Estimates from a network trained on simulations.

Crystal, Symmetry, Case, Method, Remark, Result
Sc2PdAg, Fm-3m, -, ML-DFT (r2SCAN), -, ωp 5.75 eV
thallium(I) uranate (Tl2UO4), I4/mmm, "(001) face, from the bulk band edges", ML-hybrid DFT (HSE06), -, ionization potential 5.44 eV
Ni7Zn3O10, P-6m2, -, "ML-HSE06 with spin-orbit coupling where it matters, over all directions", -, effective mass of electrons 0.35 m_0
Ni7Ga2O10, P1, -, ML-r2SCAN+U, -, incompressibility 206 GPa
MgN2, C2/c, "neutral N vacancy, N-rich", ML-DFT (r2SCAN), -, defect formation energy 1.23 eV
C28Rb22I2CuN6O2S2, P-1, -, ML-r2SCAN+rVV10, -, hole effective mass 7.9 m_0
scandium trialuminide/zinc oxide (0001) Schottky junction, -, -, ML-r2SCAN with HSE06 band edges, this method failed a lab check, n-SBH -0.62 eV
KCoCl3·2H2O, Pcca, -, ML-r2SCAN+U, -, incompressibility 22.6 GPa
hafnium silicon zirconium oxide glass (Hf0.49Si0.27Zr0.24O2), -, -, ML-r2SCAN with HSE06's shift, a learned potential made the glass; this method failed a lab check, estimated Tauc gap 5.50 eV
CaRh2InSi, I4mm, -, ML-DFT (r2SCAN), -, G 52 GPa
NiSbAsO4, Pbam, "interstitial Ni (Ni_i) diffusion, ion charge: 2, path: the easiest", ML-HSE06 on a learned potential's paths, -, migration energy barrier 0.97 eV
NaVO2F2, P21, C on O's site, ML-DD-RSH-CAM, further charges may be stable, (+/0) level relative to the valence band maximum 4.12 eV
YRuSb, Pnma, -, "ML-r2SCAN, quasi-harmonic to first order", -, direction-averaged linear expansion coefficient αL(300 K) computed with the r2SCAN functional 9.8 ppm/°C
CaCdSe2 (110) surface, Pmn21, -, ML-r2SCAN+rVV10, -, ionization potential 5.77 eV
silicon yttrium scandium oxide glass (Si0.81Y0.11Sc0.08O1.905), -, -, ML-DFT (r2SCAN), a learned potential made the glass, estimated band gap including tail states 4.72 eV
"magnesium hafnium silicon oxide glass (Hf/(Mg+Hf+Si) = 0.15, Si/(Mg+Hf+Si) = 0.1)", -, -, ML-DFT (r2SCAN), a learned potential made the glass, total dielectric constant (electronic + ionic) 11.3
interface of KTa0.25Sb0.75O3 with LaAl0.25In0.75O3 on KNbO3(001), -, -, an ML model of a dielectric-dependent hybrid + SOC, this method failed a lab check, valence band lineup (KTa0.25Sb0.75O3 measured from LaAl0.25In0.75O3) -0.75 eV
Rh3Pb2S2, R-3m, (0001) surface, ML-RPBE, -, O adsorption energy (RPBE) 1.36 eV
Hf2Ta4Zn9Au6, Cc, -, ML-DFT (r2SCAN), -, G 58 GPa
silver indium oxide (AgInO2), R-3m, -, ML-DFT (r2SCAN), -, static dielectric constant 8.6
Zr3Zn3C, Fd-3m, "interstitial Zn (Zn_i) diffusion, path: the easiest", ML-r2SCAN on a learned potential's paths, -, migration energy barrier 0.45 eV
KInS2, I-42d, "interstitial K (K_i) diffusion, ion charge: 1, path: the easiest", ML-HSE06 on a learned potential's paths, -, migration energy barrier 0.19 eV
amorphous Si81Y10Sr6V3 oxide, -, -, ML-DFT (r2SCAN), a learned potential made the glass, energy of formation per atom -3.02 eV atom⁻¹
tetragonal molybdenum dioxide (100)/titanium silicon carbide (0001), -, -, ML-r2SCAN+rVV10, this method failed a lab check, interface separation energy 4.49 J/m2